These calculated values have been blurred a little, so none is exact

A H atom at an interstitial site beside a Ti atom occupying a Hf site in monoclinic HfO2 (P21/c) was studied in approximate HSE06, where its E_B (neutral) equals 2.67 eV.
Within approximate HSE06, Au on Si's site next to Ge on Si's site in silicon (remark: at or just beyond a band edge in HSE06) is found to have a thermodynamic charge transition level (+2/+1) from the valence band of -0.17 eV.
Within approximate HSE06, the Li interstitial and Zr at a site normally held by Si side by side in α-quartz SiO2 is found to have a transition level above valence band (+1/0) of 5.95 eV.
The Ca_Ga-In_Ga pair in wurtzite GaN was studied in approximate HSE06, where its binding energy of the complex formed via Ca_Ga(0) + In_Ga(0) → Ca_Ga–In_Ga(0) equals 0.38 eV.
Al at a site normally held by Zr and the Si-on-Hf substitution on neighbouring sites in HfZrO4 (Pc) (an ordered alloy) was studied in approximate HSE06, where its 0/-1 thermodynamic level (from VBM) equals 0.7 eV.
Within approximate HSE06, the C_Si-Mg_Si pair in β-Si3N4 is found to have a 0/-1 level relative to the VBM of 2.09 eV.
P replacing Si neighboring vanadium replacing Si in 4H-silicon carbide (P6$_{3}$mc, no. 186) was studied in approximate HSE06 hybrid DFT, where its binding energy (positive if they attract) (between neutral defects) equals 1.92 eV.
Within approximate HSE06, substitutional Zr on the Al site and Zn at a site normally held by Al side by side in α-Al2O3 (R-3c) is found to have a ε(+2/+1) above the valence band maximum of -0.21 eV.
Within approximate HSE06, the nearest-neighbour configuration of Ti occupying one Al site and substitutional Y on the Al site in wurtzite AlN is found to have a pair binding energy (Ti_Al(+1) + Y_Al(0) → Ti_Al–Y_Al(+1)) of -0.06 eV.
Within approximate HSE06, a nearest-neighbor pair of substitutional Al on the Ge sublattice and Al in place of one Ge atom in alpha-quartz GeO2 (P3121) is found to have an energy lowering upon pairing, Al_Ge(-1) + Al_Ge(0) → Al_Ge–Al_Ge(-1) of 0.34 eV.
A carbon atom occupying an oxygen site paired with nitrogen in place of one oxygen atom in monoclinic ZrO2 (P21/c) was studied in approximate HSE06 (remark: a level of C_O–N_O may be missing), where its transition level above valence band (+2/+1) equals 3.85 eV.
Within approximate HSE06, calcium in place of one gallium atom paired with a gallium vacancy in β-Ga2O3 (remark: Ca_Ga–v_Ga(-3) may not be converged; Ca_Ga–v_Ga can rearrange into a lower defect) is found to have a transition level above valence band (-1/-3) of 2.31 eV.
The +2 state of Ti atom at an interstitial site in BN (F-43m) (zinc-blende) was studied in approximate r2SCAN, where its activation energy for migration (in all three dimensions) equals 1.35 eV.